Values estimated by a neural network (not first-principles results)

ML-r²SCAN predicts that CsH₃As₄O₁₂ (P1) has a mean electron mass of 0.55 m_e. ML-r2SCAN+rVV10 predicts that Li₄TlBr₅ (P3m1) has a predicted band gap of 3.27 eV.